# Properties predicted by machine learning for materials that may not exist

We ran ML-r2SCAN on ZnMg2N2 (R-3m) and found that its static dielectric constant κ is 10.2.
We ran ML-r2SCAN+rVV10 on amorphous Si₂₂.₃Al₉.₇Ba₄.₅B₄.₁O₃₈.₆N₂₀.₈ (remark: a learned potential made the glass) and found that its gravimetric density is 3.08 g cm⁻³.
We ran ML-r2SCAN on amorphous Si₂₁.₈Sr₁₀.₉Ta₃.₆O₆₃.₆ (remark: a learned potential made the glass) and found that its estimated energy gap including band tails is 4.18 eV.
When Ni(111) on LiGaO2(100) (β-NaFeO2 structure) is calculated with ML-r2SCAN+rVV10 with HSE06 band edges, the electron injection barrier is 1.85 eV.
We ran ML-HSE06 + spin-orbit coupling on the HgCdS (Hg fraction 0.0625)/InAsP (P fraction 0.1875) heterojunction, strained to InP (001) (remark: this method failed a lab check) and found that its ΔEv (Hg₀.₀₆₂₅Cd₀.₉₃₇₅S relative to InAs₀.₈₁₂₅P₀.₁₈₇₅) is -1.32 eV.
When MgAg₂GeSe₄ (Pmn2₁, orthorhombic) is calculated with ML-HSE06, the estimated E_gap is 1.42 eV.
When Hf5Ga3 on In2AsP(110) is calculated with ML-r2SCAN with HSE06 band edges (remark: this method failed a lab check), the electron injection barrier is -0.12 eV.
When InIr₃Ca₂ (R-3m, rhombohedral) is calculated with ML-r2SCAN, the ΔEf is -0.46 eV per atom.